{"compound": "YAu on ZnO(000-1)", "method": "ML-r2SCAN with HSE06 band edges", "remark": "this method failed a lab check", "electron barrier [eV]": -0.09}
{"compound": "PdSn on an AlN (0001) substrate", "method": "ML-r2SCAN with HSE06 band edges", "remark": "this method failed a lab check", "electron barrier [eV]": 2.56}
{"compound": "Ca on an AlGaN₂ (101̄0) substrate", "method": "ML-r2SCAN with HSE06 band edges", "remark": "this method failed a lab check", "electron barrier [eV]": 1.99}
{"compound": "PtTe₂ on an O-terminated diamond (110) substrate", "method": "ML-r2SCAN with HSE06 band edges", "remark": "this method failed a lab check", "electron barrier [eV]": 3.09}
{"compound": "Mo₃Si on a CdS (0001̄) substrate", "method": "ML-r2SCAN with HSE06 band edges", "remark": "this method failed a lab check", "electron barrier [eV]": 0.45}
{"compound": "ZrC on a Ge (001) substrate", "method": "ML-r2SCAN with HSE06 band edges", "remark": "this method failed a lab check", "electron barrier [eV]": 0.41}
{"compound": "Ti4P3 on AlN(000-1)", "method": "ML-r2SCAN with HSE06 band edges", "remark": "this method failed a lab check", "electron barrier [eV]": 2.38}
{"compound": "Be₄B on a 3C-SiC (001) substrate", "method": "ML-r2SCAN with HSE06 band edges", "remark": "this method failed a lab check", "electron barrier [eV]": 0.20}
{"compound": "CuAl₂ on a 6H-SiC (0001) substrate", "method": "ML-r2SCAN with HSE06 band edges", "remark": "this method failed a lab check", "electron barrier [eV]": 1.18}
{"compound": "MoPt2Si3 on 6H-SiC(000-1)", "method": "ML-r2SCAN with HSE06 band edges", "remark": "this method failed a lab check", "electron barrier [eV]": 1.06}
{"compound": "ScB₂ on a 6H-SiC (0001) substrate", "method": "ML-r2SCAN with HSE06 band edges", "remark": "this method failed a lab check", "electron barrier [eV]": 1.03}
{"compound": "Ta₂AlC on a 3C-SiC (110) substrate", "method": "ML-r2SCAN with HSE06 band edges", "remark": "this method failed a lab check", "electron barrier [eV]": 0.36}